Surrogate-model predictions

We ran ML-predicted hybrid DFT (HSE06) on La on Ga's site next to Te on O's site in β-Ga2O3 [C2/m] and found that its E_bind for La_Ga[0] + Te_O[0] ⇌ (La_Ga-Te_O)[0] (positive means attraction) is 0.09 eV.
When the C_i-V_Ge associate in diamond-cubic Ge is calculated with ML-estimated hybrid DFT (HSE06), the E_bind for V_Ge[-] + C_i[0] ⇌ (V_Ge-C_i)[-] (positive means attraction) is 2.57 eV.
We ran ML-predicted hybrid DFT (HSE06) on the Cu_i-Cr_i associate in monoclinic HfO2 [P2_1/c, no. 14] and found that its E_bind for Cr_i[-] + Cu_i[+] ⇌ (Cr_i-Cu_i)[0] (positive means attraction) is 0.88 eV.
We ran estimated hybrid DFT (HSE06) on the Zn_Ga-Ti_Ga associate in GaSb-I and found that its E_bind for neutral defects (positive means attraction) is 0.99 eV.
We ran ML-predicted hybrid DFT (HSE06) on the Sb_Si-Ru_Si associate in c-Si and found that its E_bind for Ru_Si[2+] + Sb_Si[+] ⇌ (Ru_Si-Sb_Si)[3+] (positive means attraction) is -0.64 eV.
When the Fe_Ga-Cl_N associate in wurtzite GaN is calculated with estimated hybrid DFT (HSE06), the E_bind for neutral defects (positive means attraction) is 1.81 eV.
When the La_Zn-F_Te associate in cubic TeZn is calculated with ML-hybrid DFT (HSE06), the E_bind for F_Te[-] + La_Zn[+] + e⁻ ⇌ (F_Te-La_Zn)[-] (positive means attraction) is 1.29 eV.
When the Ti_i-Mo_Ti associate in rutile (O2Ti) is calculated with estimated hybrid DFT (HSE06), the E_bind for Mo_Ti[+] + Ti_i[4+] ⇌ (Mo_Ti-Ti_i)[5+] (positive means attraction) is -0.04 eV.
When S on Si's site next to interstitial H in zinc-blende SiGe [F-43m] (an ordered alloy) is calculated with ML-estimated hybrid DFT (HSE06), the E_bind for S_Si[2+] + H_i[-] ⇌ (S_Si-H_i)[+] (positive means attraction) is 1.22 eV.
We ran ML-estimated hybrid DFT (HSE06) on F on O's site next to interstitial Cr in bixbyite In2O3 [Ia-3] and found that its E_bind for F_O[+] + Cr_i[2+] ⇌ (F_O-Cr_i)[3+] (positive means attraction) is -0.68 eV.
When the V_As-F_As associate in cubic AsB [F-43m, no. 216] is calculated with ML-predicted hybrid DFT (HSE06), the E_bind for neutral defects (positive means attraction) is 1.33 eV.
We ran estimated hybrid DFT (HSE06) on the Zr_Al-P_Al associate in w-AlN and found that its E_bind for P_Al[0] + Zr_Al[0] ⇌ (P_Al-Zr_Al)[0] (positive means attraction) is 1.21 eV.